Machine-learning estimates, not calculations

We ran ML-predicted r2SCAN+rVV10 on Fe3Al2Si4(001) on top of AuSn4(110) and found that its work of separation per unit area is 2.23 J m⁻². When hexagonal Co(10-10) on top of Rb2Te(110) is calculated with ML-predicted r2SCAN+rVV10 (remark: this method failed a lab check: work of separation), the work of separation per unit area is 0.79 J m⁻². We ran ML-predicted r2SCAN+rVV10 on F-43m GaAs(100) on I41/a SrMoO4(001) and found that its work of separation per unit area is 0.82 J m⁻². When ZnAl2O4(111) on top of LaFeO3(110) is calculated with ML-predicted r2SCAN+rVV10, the work of separation per unit area is 2.79 J m⁻². We ran ML-predicted r2SCAN+rVV10 on IrO2(110) on top of BaF2(110) (remark: this method failed a lab check: work of separation) and found that its work of separation per unit area is 1 J m⁻². We ran ML-predicted r2SCAN+rVV10 on K(110) on Ti2N(101) (anti-rutile structure) (remark: this method has passed no lab check, and failed one on pairs that react) and found that its interface separation energy is 0.78 J m⁻². We ran ML-predicted r2SCAN+rVV10 on CuBS2(101) on top of BaCO3(001) and found that its work of separation per unit area is 0.58 J m⁻². When P63/mmc Ti3SiC2(0001) on P-31c Ti6O(0001) is calculated with ML-predicted r2SCAN+rVV10, the work of separation per unit area is 5.64 J m⁻².